Approximate values from a learned model for known or invented materials:

Formula  Symmetry  Case  Method  Remark  Result
CrCF₆ (011̄2)  R3̄  -  ML-r2SCAN+U  -  ionization energy 8.79 eV
Ba₃B₂N₄  Immm  -  ML-r2SCAN  -  estimated band gap 1.83 eV
glassy SnSiZnOx (Sn:Si:Zn = 59:37:4)  -  -  ML-r2SCAN  a learned potential made the glass  static dielectric constant ε_0 9.8
Pb(111) on top of orthorhombic perovskite-structured LaScO₃(100)  -  -  ML-r2SCAN+rVV10 with HSE06 band edges  -  n-type SBH 2.36 eV
Sn₂TiO₆ (102̄)  P2₁/c  -  ML-r2SCAN+rVV10  -  ionization energy 7.85 eV
fcc Ag  -  dilute Au impurity  ML-r2SCAN  -  solution energy relative to the elemental solute -0.10 eV
Na₄Mg₆Zn₂Ga₃SiS₁₆  Pnma  -  ML-HSE06  -  estimated band gap 1.00 eV
Zr3IrC  Cmcm  -  ML-r2SCAN  -  electron-phonon resistivity at 300 K 70 μΩ cm
glassy Ga–As–S (11 at.% Ga, 5 at.% As and 84 at.% S)  -  -  an ML model of a learned potential  -  specific mass 2.37 g cm⁻³
BaSr₃In  Cmcm  -  ML-r2SCAN+rVV10  -  incompressibility 15.2 GPa
Hf₅ZrC₅ (010)  Cm  -  an ML model of the study of adsorption in HSE06 (starting from r2SCAN's structures)  -  sulfur adsorption energy calculated with the HSE06 hybrid functional -3.64 eV
ScFeBr₄  C2/c  interstitial hydrogen atom  ML-r2SCAN with HSE06 band edges  further charges may be stable  transition level ε(0/−) measured from the VBM 1.30 eV
W  Im3̄m  dilute Y impurity  ML-r2SCAN  -  solution energy relative to the elemental solute 2.49 eV
Ba4TeSe3  Pmn21  -  ML-DD-r2SCANH with spin-orbit coupling  -  estimated band gap 3.24 eV
SrZrO₃/KTa₀.₇₅Nb₀.₂₅O₃ heterojunction, (001) orientation, at the in-plane lattice constant of Sr₀.₅Pb₀.₅Zr₀.₂₅Sn₀.₇₅O₃  -  -  an ML model of a dielectric-dependent hybrid with spin–orbit coupling  this method failed a lab check  valence band offset E_v(SrZrO₃) − E_v(KTa₀.₇₅Nb₀.₂₅O₃) -0.55 eV
Lu₁₀Ir₃Se₁₂S (213̄0)  P6₃/mmc  -  ML-r2SCAN+rVV10  -  E_vac − E_F 3.95 eV